Estimates, from a fitted model

Each compound, then its ML-estimated Debye temperature [K]
As2Au: 225
Hf0.11Zr0.89Zn2: 328
SmAg3B2: 297
AsOS: 223
TbSiRe2N: 330
RbSe1.8Te0.2 [R3m]: 141
MgSi: 515
TaRh2Ga: 302
CrH2Pb3I9O: 111
Fe0.08Ni0.92: 458
Hf3Ir5Si2: 302
SrGa3Au: 251
YSn2Pd2 [I4/mmm, no. 139]: 221
Ga21Ho6Rh7: 300
Y3Ta2Se2N5: 378
TbRu3Si2: 427
HoIr3C: 304
ReIn2Se5: 171
YCo4.8Fe0.2: 358
PbCo3N: 264
Rh0.33Pd0.67: 347
NdFe0.94Au0.06AsO0.85: 307
SmSbPt: 254
SrGaAu: 197